Surrogate-model predictions

Al2O3 [C2/m], Sb migration by the interstitial mechanism, θ-phase, charge +1 / ML-estimated r²SCAN / migration barrier 0.46 eV
garnet YAG, Co$_\text{i}$ migration, q=+1 / surrogate HSE / migration barrier 0.73 eV
GaAs [F-43m], P migration by the vacancy mechanism, zinc-blende, on Ga's site, paired with a vacancy of Ga, charge -1 / ML-estimated r²SCAN / migration barrier 2.69 eV
SiC [F-43m], Nb migration by the vacancy mechanism, 3C, on Si's site, paired with a vacancy of Si, charge +1 / surrogate r²SCAN / migration barrier 5.89 eV
rutile titanium dioxide, Cu$_\text{i}$ migration, q=+3 / surrogate HSE / migration barrier 0.55 eV
bcc molybdenum, Na–vacancy pair moving on the Mo sublattice / estimated r²SCAN / migration barrier 1.58 eV
zinc-blende boron nitride, Be–vacancy pair moving on the B sublattice, q=-4 / ML-r²SCAN / migration barrier 2.96 eV
diamond-cubic carbon, Zr$_\text{i}$ migration, q=+2 / ML-predicted r²SCAN / migration barrier 2.43 eV